Approximate values from a learned model for possibly hypothetical materials (not simulated directly)

Q: What does ML-r²SCAN give for a-ZrO2 with a WZr metal gate (remark: a learned potential made the glass)?
A: The unrelaxed work of adhesion is 3.81 J m-2.

Q: What does ML-r²SCAN give for a-Al2O3 with an AuSr metal gate (remark: a learned potential made the glass)?
A: The unrelaxed work of adhesion is 1.77 J m-2.

Q: What does ML-r²SCAN give for a-HfO2 with an Au3Ga metal gate, with 7 O/nm² at the interface (remark: a learned potential made the glass)?
A: The unrelaxed work of adhesion is 3.60 J m-2.

Q: What does ML-r²SCAN give for MnCa on amorphous Al2O3 (remark: a learned potential made the glass)?
A: The unrelaxed work of adhesion is 2.46 J m-2.

Q: What does ML-r²SCAN give for a-ZrO2 with a BaMo metal gate (remark: a learned potential made the glass)?
A: The unrelaxed work of adhesion is 2.66 J m-2.

Task: estimate the ML-r²SCAN result for Pt3Ca on amorphous Al2O3 (remark: a learned potential made the glass).
Answer: unrelaxed work of adhesion 1.74 J m-2

Q: What does ML-r²SCAN give for a-HfO2 with a Pd3Ta metal gate (remark: a learned potential made the glass)?
A: The unrelaxed work of adhesion is 1.64 J m-2.

Q: What does ML-r²SCAN give for Cu3Ti on amorphous HfO2 with 4.5 O/nm² between them (remark: a learned potential made the glass)?
A: The unrelaxed work of adhesion is 3.60 J m-2.